Rough figures, taken from calculations and perturbed at random

| crystal | space group | system | method | remark | result |
|---|---|---|---|---|---|
| 4H-silicon carbide | - | As_Si-As_Si | approximate hybrid DFT (HSE06) | a level of As_Si–As_Si(0) may be missing | binding energy Eb (neutral defects, energy cost of separating the pair) -0.73 eV |
| ferroelectric orthorhombic hafnium oxide | - | N_O-V_O | approximate hybrid DFT (HSE06) | a level of N_O–v_O may be missing | binding energy Eb ((N_O-V_O) (q = +1) from N_O (q = -1) + V_O (q = +2), energy cost of separating the pair) 0.76 eV |
| sphalerite (zinc sulfide) | - | H_i-H_i | approximate hybrid DFT (HSE06) | - | binding energy Eb ((H_i-H_i) (q = +2) from H_i (q = +1) + H_i (q = +1), energy cost of separating the pair) -0.3 eV |
| monoclinic ordered Hf0.5Zr0.5O2 | Pc | Al_Zr-W_Hf, ordered alloy | approximate hybrid DFT (HSE06) | - | binding energy Eb (neutral defects, energy cost of separating the pair) 2.98 eV |
| wurtzite gallium nitride | P6_3mc | Li_Ga-Si_Ga | approximate hybrid DFT (HSE06) | - | binding energy Eb ((Li_Ga-Si_Ga) (q = +1) from Li_Ga (q = 0) + Si_Ga (q = +1), energy cost of separating the pair) 0.8 eV |
| tetragonal strontium titanate | - | F_O-V_Sr | approximate hybrid DFT (HSE06) | sensitive to the host's soft mode; the perfect host can distort, which the reference lacks | binding energy Eb ((F_O-V_Sr) (q = -1) from F_O (q = +1) + V_Sr (q = -2), energy cost of separating the pair) -0.22 eV |
| β-silicon nitride | - | Mg_Si-O_N | approximate hybrid DFT (HSE06) | the host may rearrange around Mg_Si–O_N(-3); the host may rearrange around O_N(-1) | binding energy Eb ((Mg_Si-O_N) (q = -3) from Mg_Si (q = -2) + O_N (q = -1), energy cost of separating the pair) -0.49 eV |
| alpha-germanium | - | B_Ge-S_Ge | approximate hybrid DFT (HSE06) | - | binding energy Eb (neutral defects, energy cost of separating the pair) 0.02 eV |
| baddeleyite (zirconia) | - | C_O-Ti_Zr | approximate hybrid DFT (HSE06) | - | binding energy Eb ((C_O-Ti_Zr) (q = +2) from C_O (q = +2) + Ti_Zr (q = 0), energy cost of separating the pair) 1.47 eV |
| rutile titanium dioxide | - | Mg_Ti-V_O | approximate hybrid DFT (HSE06) | sensitive to the host's soft mode | binding energy Eb (neutral defects, energy cost of separating the pair) 5.43 eV |
| sinoite (disilicon dinitride oxide) | - | Al_Si-V_N | approximate hybrid DFT (HSE06) | Al_Si–v_N can rearrange into a lower defect; v_N(0) can rearrange into a lower defect; v_N can rearrange into a lower defect | binding energy Eb ((Al_Si-V_N) (q = -1) from Al_Si (q = -1) + V_N (q = 0), energy cost of separating the pair) 0.91 eV |
| corundum (alumina) | - | Ca_Al-Y_Al | approximate hybrid DFT (HSE06) | - | binding energy Eb ((Ca_Al-Y_Al) (q = -1) from Ca_Al (q = -1) + Y_Al (q = 0), energy cost of separating the pair) 0.31 eV |
| alpha-quartz SiO2 | P3221 | B on Si's site next to C on O's site | approximate hybrid DFT (HSE06) | B_Si–C_O(-3) has rearranged away from the named sites; B_Si–C_O(-3) may not be converged | binding energy Eb ((B_Si-C_O) (q = -3) from B_Si (q = -1) + C_O (q = -2), energy cost of separating the pair) -1.68 eV |
| bixbyite yttrium oxide | - | Ca_Y-Si_Y | approximate hybrid DFT (HSE06) | - | binding energy Eb ((Ca_Y-Si_Y) (q = 0) from Ca_Y (q = -1) + Si_Y (q = +1), energy cost of separating the pair) 0.18 eV |
| β-Ga2O3 | C2/m | Be on Ga's site next to Li on Ga's site | approximate hybrid DFT (HSE06) | - | binding energy Eb (EF = Ev + Eg/2, energy cost of separating the pair) -0.2 eV |
| zinc blende aluminum arsenide | - | C_As-O_As | approximate hybrid DFT (HSE06) | - | binding energy Eb ((C_As-O_As) (q = -2) from C_As (q = -1) + O_As (q = -1), energy cost of separating the pair) -0.01 eV |